Estimates, from a fitted model

Columns: ML-estimated C12 [GPa]; ML-estimated enthalpy of formation from the elements [eV atom⁻¹]; ML-estimated atomic volume [Å³/atom]; ML-estimated shear modulus [GPa]
TiSnIr2 (Fm-3m) is 180 -0.63 15.53 78
Cr0.98Ni0.02 is 69 0.06 12.00 110
W1.6Fe0.4 is 200 0.08 14.88 130
Cu13Ca is 90 -0.05 13.08 46
Ta0.05W0.95 is 200 -0.02 15.87 160
Cu0.972Pt0.028 is 130 -0.02 11.86 50
Si0.5Ge0.5O2 is 20 -2.56 12.83 36
RbCa6Mn9PO27 is 76 -2.46 11.88 59
LuNi2Ga2C is 110 -0.51 13.50 57
InAsO4 (P3_121, No. 152) is 40 -1.66 13.59 28
LuTe2 is 40 -1.20 28.3 29
CoAsO4 is 42 -1.34 11.75 42
Pd3Si is 150 -0.62 13.99 59
Tb6In4Se6Te9 is 25 -1.28 29.7 20
ZnIr3 is 230 -0.10 14.10 120
V0.99Ge0.01O1.01 is 100 -2.26 9.39 100
SrLiF3 is 42 -3.83 11.68 47
K9LiBe3F16 is 18 -3.24 15.26 15
Ti2.5Zn0.5O4 is 130 -2.97 10.80 73
CsFe2Se2Cl15 is 7.6 -0.89 27.6 6.7
Mg2Si0.9Hg0.1 is 26 -0.20 21.5 44
AuBr5Cl2 is 11 -0.22 31.5 5.2
Nd0.8Yb0.2 is 20 -0.03 35.7 15
V0.92Sb0.276Nb0.644O4 is 80 -2.49 13.52 46
NiV3 is 110 -0.16 13.01 90
Gd2Mn2O7 (Fd-3m, No. 227) is 120 -2.88 11.33 100
Rb5Te3 is 9 -1.13 42.9 8.0
Ce0.19La0.81 is 18 -0.03 36.9 14
LiSe3P is 13 -0.55 23.4 11
Ta2CoPb3O9 is 90 -2.14 13.30 59
Ta0.01V0.99 is 120 -0.05 13.86 43
NaTe is 15 -0.80 32.0 9